crystal & method & remark & work of separation per unit area [J/m²] \\
\hline
cubic LaN(100)/rhombohedral Al4C3(0001) & ML-r2SCAN+rVV10 & this method failed a lab check & 1.15 \\
rhombohedral RbSmSe2(10-14)/rhombohedral Sb2Te2Se(0001) & ML-r2SCAN+rVV10 & this method failed a lab check & 0.33 \\
P63mc BeO(10-10) on F-43m AlAs(100), fit 2 & ML-r2SCAN+rVV10 & this method failed a lab check & 0.86 \\
C2/m CuAl(001) on F-43m BAs(110) & ML-r2SCAN+rVV10 & this method failed a lab check & 1.80 \\
orthorhombic SiS2(100)/orthorhombic BaSiO3(001) & ML-r2SCAN+rVV10 & this method failed a lab check & 0.21 \\
L12 VIr3(111)/cubic BaF2(111), lattice match 2 & ML-r2SCAN+rVV10 & this method failed a lab check & 0.81 \\
δ-NbN(100)/orthorhombic ScAlN2(010) [wurtzite (10-10)] & ML-r2SCAN+rVV10 & this method failed a lab check & 1.77 \\
Pnma ZrGe(110) on Pnma MoO3(100) & ML-r2SCAN+rVV10 & this method failed a lab check & 1.92 \\
rock-salt ThSe(100)/cubic ThN(100) & ML-r2SCAN+rVV10 & this method failed a lab check & 1.39 \\
antifluorite Na2Te(111)/hexagonal BeO(10-10) & ML-r2SCAN+rVV10 & this method failed a lab check & 0.44 \\
cubic BaNbO3(100)/orthorhombic MgTe2O5(010) & ML-r2SCAN+rVV10 & this method failed a lab check & 1.97 \\
Ia-3 Lu2O3(100) on P63/mmc MnSb(10-10), fit 2 & ML-r2SCAN+rVV10 & this method failed a lab check & 1.22 \\
rock-salt NaI(100)/hexagonal WC(10-11), lattice match 3 & ML-r2SCAN+rVV10 & this method failed a lab check & 0.93 \\
cubic KZnF3(100)/tetragonal YSi2(001) & ML-r2SCAN+rVV10 & this method failed a lab check & 1.08 \\
rhombohedral MgTiO3(01-12)/palmierite-type Sr3V2O8(0001) & ML-r2SCAN+rVV10 & this method failed a lab check & 1.15 \\
F-43m CdTe(110) on Fm-3m NaCl(100), fit 2 & ML-r2SCAN+rVV10 & this method failed a lab check & 0.15 \\
tetragonal ZnSnP2(100)/cubic CaTe(100) & ML-r2SCAN+rVV10 & this method failed a lab check & 0.40 \\
Fm-3m YN(100) on Pmn21 Cu3PSe4(110) & ML-r2SCAN+rVV10 & this method failed a lab check & 0.82 \\
cubic ThN(100)/cubic SrMnO3(100) & ML-r2SCAN+rVV10 & this method failed a lab check & 5.13 \\
cubic YIr2(100)/fcc Pb(111) & ML-r2SCAN+rVV10 & this method failed a lab check & 2.41 \\
cubic TiW(100) [bcc (100)]/cubic Ge(111) & ML-r2SCAN+rVV10 & this method failed a lab check & 3.32 \\
TiSi2(001) (Fddd)/cubic HfB12(111) & ML-r2SCAN+rVV10 & this method failed a lab check & 4.58 \\
delafossite PtCoO2(0001)/hexagonal Fe(0001) & ML-r2SCAN+rVV10 & this method failed a lab check & 6.62 \\
cubic SrTiO3(110)/tetragonal SnO2(100) & ML-r2SCAN+rVV10 & this method failed a lab check & 1.63 \\
hexagonal TaB2(0001)/cubic TiNiSn(110), lattice match 2 & ML-r2SCAN+rVV10 & this method failed a lab check & 4.27 \\
monoclinic Nb2Se3(10-1)/trigonal PtSe2(0001), lattice match 2 & ML-r2SCAN+rVV10 & this method failed a lab check & 0.34 \\
Fm-3m Mg2Ge(111) on Fm-3m Rh(111) & ML-r2SCAN+rVV10 & this method failed a lab check & 2.56 \\
monoclinic ZrSe3(001)/trigonal HfS2(0001) & ML-r2SCAN+rVV10 & this method failed a lab check & 0.28 \\
tetragonal Zr2Ni(110)/monoclinic As2Te3(001) & ML-r2SCAN+rVV10 & this method failed a lab check & 3.54 \\
P63/mmc Ta2AlC(0001) on P21/m ZrS3(001) & ML-r2SCAN+rVV10 & this method failed a lab check & 3.43 \\
trigonal MgI2(01-11)/orthorhombic GeSe(100) & ML-r2SCAN+rVV10 & this method failed a lab check & 0.29 \\
MoSi2-type TaNi2(112)/hexagonal CuAlO2(10-10) & ML-r2SCAN+rVV10 & this method failed a lab check & 2.00 \\